Calculated results with some random noise added

SiC (F-43m), interstitial Ag with charge +1, 3C by approximate HSE06 → migration barrier (in all three dimensions) 1.36 eV
monoclinic HfO2 (P21/c), Si on Hf's site next to Ti on Hf's site by approximate HSE06 → 0/-1 charge-state transition energy above the VBM 3.33 eV
Ge-I, B on Ge's site next to P on Ge's site by approximate HSE06 → E_B (neutral) 0.57 eV
bulk 2H-MoS2, F_S substitution paired with P at a S site by approximate HSE06 → neutral complex dissociation energy 1.15 eV